| formula | symmetry | method | remark | predicted band gap [eV] |
|---|---|---|---|---|
| NaBrS4·H2S | C2/c, monoclinic | ML-HSE | - | 3.15 |
| MgSr5O6 | P63cm, hexagonal | ML-HSE | - | 4.45 |
| K3HgI5 | I4/mcm, tetragonal | ML-HSEsol | - | 2.65 |
| Ba2InBi2F | P212121, orthorhombic | ML-HSE | - | 0.87 |
| Sr2CaTi3O9 | P21/c, monoclinic | ML-DD-r2SCANH with spin-orbit coupling | - | 4.18 |
| Sr24Ra7NiO32 | R3m, rhombohedral | ML-PBE0 | - | 4.48 |
| Dy3NiGaS7 | P63, hexagonal | ML-G0W0 with spin-orbit coupling | 4f levels left out | 2.61 |
| Y28TeP14Se22 | C2/m, monoclinic | ML-HSE | - | 0.49 |
| Na2LiAl2GaS6 | P3m1, trigonal | ML-HSE | - | 2.60 |
| SiSF8 | R3m | ML-PBE0 | - | 8.16 |
| Ba2UO3N | Immm | ML-GW (G0W0 from r2SCAN) | - | 2.27 |
| CsInSb4 | Pnma, orthorhombic | ML-HSE | - | 0.77 |
| CaAl2As2O7 | R32, rhombohedral | ML-GW (G0W0 from r2SCAN) | - | 6.94 |
| CrNi2O6 | P42/mnm, tetragonal | ML-HSE | - | 0.00 |
| Ba2CaTiFeF13 | P-1, triclinic | ML-HSE | - | 5.22 |
| ZnP4 | P21/c, monoclinic | ML-GW (G0W0 from r2SCAN) | - | 0.82 |
| FeInIrS5 | P2/m, monoclinic | ML-HSE | - | 1.21 |
| Mg7Cd3Te10 | P-1, triclinic | ML-HSE | - | 2.65 |
| Na5PaO5 | C2/m, monoclinic | ML-HSE | - | 3.88 |
| La8Fe7AlO24 | P-1, triclinic | ML-HSE | - | 3.20 |
| CsCaIrCl6 | P312 | ML-HSE | - | 3.94 |
| Be3MoN4 | P-43m, cubic | ML-HSE | - | 3.62 |
| KBiCu2S3 | P-1, triclinic | ML-HSE | - | 1.53 |
| Nb5Ga5Ir3Ru5Pt2 | Imm2, orthorhombic | ML-HSE | - | 0.00 |